Estimates from a network trained on simulations for known or invented materials (not simulated directly).

Within ML-r²SCAN+rVV10, As (0001)/monolayer GaSe is found to have an ideal work of separation (unrelaxed) of 0.24 J/m².
Within ML-DFT-r2SCAN, amorphous La53Al27As20 oxide (remark: a learned potential made the glass) is found to have a predicted bandgap with tail states of 4.01 eV.